Estimated by a model fitted to DFT

estimated r²SCAN+rVV10 predicts that Be(0001) on top of scheelite-structured HfGeO<sub>4</sub>(112) (remark: this method failed a lab check: a work of adhesion's change between two substrates) has a work of separation of 1.77 J/m².
estimated r²SCAN+rVV10 predicts that Nb(110) [Im-3m] grown on TiS<sub>2</sub>(0001) [P-3m1] (remark: this method failed a lab check: work of separation) has a work of separation of 3.14 J/m².